# Properties predicted by machine learning for materials that may not exist

[ML-r²SCAN] Zr2N [P-31m]: mean linear CTE at 300 K = 6.1 ppm/°C
[ML-r²SCAN] RuBiS [P21/c]: mean linear CTE at 300 K = 7.4 ppm/°C
[ML-r²SCAN] Nb6Al5C5Se4 [P1, #1]: mean linear CTE at 300 K = 7.2 ppm/°C
[ML-r²SCAN] scheelite CaWO4: mean linear CTE at 300 K = 12.6 ppm/°C
[ML-r2SCAN, quasi-harmonic to first order] C18H24O2 [P-1]: r²SCAN orientation-averaged coefficient of linear thermal expansion at 300 K = 25.1 ppm/°C
[ML-r2SCAN, quasi-harmonic to first order] Ca4CdO5 [C2/m]: r²SCAN orientation-averaged coefficient of linear thermal expansion at 300 K = 11.9 ppm/°C
[ML-r2SCAN+rVV10] Ga4SbP3 [P-43m, #215]: mean linear CTE at 300 K = 5.8 ppm/°C
[ML-r2SCAN, quasi-harmonic to first order] Sc2InS4 [Fd-3m, #227]: r²SCAN orientation-averaged coefficient of linear thermal expansion at 300 K = 13.0 ppm/°C
[ML-r2SCAN, quasi-harmonic to first order] V2Mo2C3 [C2/m, #12]: r²SCAN orientation-averaged coefficient of linear thermal expansion at 300 K = 5.7 ppm/°C
[ML-r²SCAN] Zr9FeP4Ru [I4/mmm, #139]: mean linear CTE at 300 K = 8.1 ppm/°C
[ML-r2SCAN, quasi-harmonic to first order] RaSiN2 [Cmce, #64]: r²SCAN orientation-averaged coefficient of linear thermal expansion at 300 K = 9.1 ppm/°C
[ML-r2SCAN, quasi-harmonic to first order] Cr9Fe12Ni6GeSb13 [P4mm, #99]: r²SCAN orientation-averaged coefficient of linear thermal expansion at 300 K = 13.5 ppm/°C